Machine-learning estimates, not calculations

| Crystal | Theory | Remark | Result |
|---|---|---|---|
| film of P6/mmm ZrB2(11-20) on Cmcm BaPd(111) | ML-estimated r2SCAN+rVV10 | - | work of separation per unit area 2.22 J/m^2 |
| film of P63/mmc Ti2GaC(0001) on P6/mmm SrAg5(0001) | ML-estimated r2SCAN+rVV10 | - | work of separation per unit area 3.05 J/m^2 |
| film of F-43m BeSe(110) on Cmm2 V2MoO8(010) | ML-estimated r2SCAN+rVV10 | - | work of separation per unit area 1.01 J/m^2 |
| Pd(001)/B-type pentoxide-structured Nb2O5(100) interface | ML-estimated r2SCAN+rVV10 | this method failed a lab check: a work of adhesion's change between two substrates | interface separation energy 1.19 J/m^2 |
| film of Im-3m Mo(100) on P42/mnm CrO2(100) | ML-estimated r2SCAN+rVV10 | - | work of separation per unit area 3.22 J/m^2 |
| P42/mnm MoO2(101) on R-3m NaScO2(0001) | ML-estimated r2SCAN+rVV10 | this method failed a lab check: work of separation | work of separation per unit area 0.69 J/m^2 |
| film of P42/mnm TaO2(101) on I4/m Hf5Te4(110) | ML-estimated r2SCAN+rVV10 | - | work of separation per unit area 1.26 J/m^2 |
| Fm-3m Ir(110) on Cmce CoGe2(201) | ML-estimated r2SCAN+rVV10 | - | work of separation per unit area 4.53 J/m^2 |
| film of P6/mmm YbSi2(11-20) on I-42d CuInSe2(110) | ML-estimated r2SCAN+rVV10 | this method failed a lab check: work of separation | work of separation per unit area 0.8 J/m^2 |
| film of Pm-3m SmRh(110) on P4/nmm ZrSiS(001) | ML-estimated r2SCAN+rVV10 | - | work of separation per unit area 1.74 J/m^2 |
| film of P-3c1 Mg4Nb2O9(0001) on I-42d SiO2(101) | ML-estimated r2SCAN+rVV10 | - | work of separation per unit area 1.34 J/m^2 |
| Cd(0001) on Zr-ended ZrB2(0001) (aluminium diboride structure) | ML-estimated r2SCAN+rVV10 | this method has passed no lab check, and failed one on pairs that react | interface separation energy 2.79 J/m^2 |
| Pm-3m Ni3Si(100) on P6/mmm LaZn5(11-21) | ML-estimated r2SCAN+rVV10 | - | work of separation per unit area 3.74 J/m^2 |
| Co(0001)/orthorhombic perovskite-structured LaGaO3(100) interface | ML-estimated r2SCAN+rVV10 | this method failed a lab check: a work of adhesion's change between two substrates | interface separation energy 1.6 J/m^2 |
| film of Pm-3m LaB6(111) on F-43m GaAs(110) | ML-estimated r2SCAN+rVV10 | this method failed a lab check: work of separation | work of separation per unit area 0.85 J/m^2 |
| film of P21/m TaSe3(001) on Fd-3m Bi2Ir2O7(110) | ML-estimated r2SCAN+rVV10 | - | work of separation per unit area 1.52 J/m^2 |